Surrogate-model predictions

According to ML-predicted HSE06, Ta on Hf's site next to interstitial Cr in monoclinic HfO2 (space group P21/c) (remark: shallow levels aren't counted) has a ε(+2/+1) above the valence band maximum of 3.39 eV.

According to estimated HSE06, one Ti atom in place of a host Al atom and one Ta atom in place of a host Al atom on neighbouring sites in α-Al2O3 has a binding energy for Ta_Al(-2) + Ti_Al(-1) → Ta_Al–Ti_Al(-3) of 0.4 eV.

According to surrogate HSE06, a single B atom replacing Si and a single N interstitial side by side in 4H-SiC (space group P63mc) has a defect-pair binding energy for B_Si(0) + N_i(+1) → B_Si–N_i(+1) of 2.83 eV.